Crystal	Space group	System	Theory	Ionization energy [eV]
Sr6Cu2Bi2O13	R-3m	(10-14) surface	ML-r²SCAN	4.08
Ca$_{3}$(BiO$_{3}$)$_{2}$	R$\bar{3}$c, No. 167	(0001) face	ML-r²SCAN	4.29
calcium ferrite-type SrIn$_{2}$O$_{4}$	-	(100) face	ML-r²SCAN	4.02
Mg$_{2}$Al$_{6}$O$_{11}$	P2$_{1}$2$_{1}$2$_{1}$, No. 19	(110) face	ML-r²SCAN	6.21
Ca$_{6}$ScAl(BO$_{3}$)$_{6}$	R$\bar{3}$, No. 148	(0001) face	ML-r²SCAN	5.73
LiSrBiMoO$_{6}$	P2$_{1}$, No. 4	(001) face	ML-r²SCAN	5.59
In2Ag2As3O12	C2/c	(100) surface	ML-r²SCAN	6.95
In2AlN3	Pna21	(100) surface	ML-r²SCAN	5.39